an ML model of the study of a defect (r2SCAN, against HSE06's band edges) gives Co on Ge's site in Ge3Si in P-4m2 (remark: further charges may be stable) a ΔHf of the defect at EF = E_VBM + Eg/2 in its most favorable growth limit of 2.6 eV.
ML-hybrid DFT (HSE06) predicts that a-Si₀.₅Y₀.₃Ta₀.₂O₁.₀₃₇N₀.₆₀₉ (remark: a learned potential made the glass) has a predicted Eg (with band tails) of 3.8 eV.
an ML model of a learned potential gives a-Al₀.₉₆Ti₀.₀₄O₀.₈₂₄N₀.₄₆₄ a specific mass of 3.0 g/cm3.
ML-r2SCAN+U gives Ca3GdMn7AlO18 in F-43m a formation energy of -2.6 eV per atom.
ML-HSE06 with spin–orbit coupling gives the In₀.₁₂₅Ga₀.₈₇₅As₀.₃₇₅Sb₀.₆₂₅/AlSb₀.₆₈₇₅As₀.₃₁₂₅ interface, coherently strained to (001)-oriented In₀.₃₇₅Ga₀.₆₂₅As (remark: this method failed a lab check) a barrier height for holes going from In₀.₁₂₅Ga₀.₈₇₅As₀.₃₇₅Sb₀.₆₂₅ to AlAs₀.₃₁₂₅Sb₀.₆₈₇₅ of 0.4 eV.
ML-r2SCAN+rVV10 with HSE06 band edges gives V(S) in PtS₈Sn₃ in Fm3̄ (remark: further charges may be stable) a (+1/0) thermodynamic transition level above the valence band edge of 1.1 eV.
ML-DFT (r2SCAN) gives ScPS4 in I41/acd a hole mass of 1.8 mₑ.
ML-DFT (r2SCAN) gives Au₆LaRh₂Y₁₃ in P4mm a shear modulus G of 28 GPa.
ML-r2SCAN+rVV10 gives the interface between Hf (0001) and ZrO2-terminated BaZrO₃ (001) (remark: this method failed a lab check) a work of interfacial separation per unit area of 1.9 J m⁻².
ML-DFT (r2SCAN) predicts that neutral V(Co) in AuCoLa in P6₃/mmc (Co-rich regime) has an energy of formation of 0.2 eV.
ML-DFT (r2SCAN) gives neutral V(Nb) in alpha-NbPt₃ (Nb-rich regime) an energy of formation of 3.8 eV.
ML-DFT (r2SCAN) gives Cl₃F₁₅LaNa₃ in P3̄c1 an electronic dielectric constant of 2.4.